ML estimates for possibly hypothetical materials (not calculations)

We ran ML-r²SCAN on the (001) surface of Fe2Ti2O7 (space group P21) (from the bulk band edges) and found that its electron affinity (EA) is 4.68 eV. When Zr2TlTe2AuN4 (space group #156) is calculated with ML-r²SCAN, the R at λ = 450 nm is 33.2 %. We ran ML-r²SCAN+rVV10 on tetragonal TeO2 (110) on a rhombohedral Bi2Te2S (0001) substrate and found that its shortest film–substrate distance is 3.31 Å. When Sc2FeSb (space group #63) is calculated with ML-r²SCAN, the R at λ = 550 nm is 45.4 %. We ran ML-r²SCAN on VPdCu (space group #129) and found that its total DOS at the Fermi energy calculated with SOC is 0.595 per eV per atom. When Co2MoGe (space group Fm-3m) is calculated with ML-r²SCAN, the ε2 at 0.5 eV excluding the intraband (Drude) term is 23.6. We ran ML-r²SCAN on Ba2NiGa (space group #36) and found that its lowest plasmon excitation energy is 8.3 eV. We ran ML-r²SCAN+rVV10 on FrAlGeS4 (space group #14) and found that its average volume per atom is 28.7 Å³/atom. We ran ML-r²SCAN+rVV10 on Tl2AgCuSe4 (space group #82) and found that its density ρ is 6.94 g/cm^3. We ran ML-r²SCAN on PtRu2Al3 (space group #65) and found that its C12 is 134 GPa. When UMn6Si3Sn3Rh4 (space group #65) is calculated with ML-r²SCAN, the magnetic moment is 0.002 μB/atom. When a hexagonal Ti2AlC (0001) contact on phase III KNO3 (11-20) is calculated with ML-r²SCAN+rVV10 with HSE06 band edges (remark: this method failed a lab check), the EF − Ev at the interface is 3.79 eV.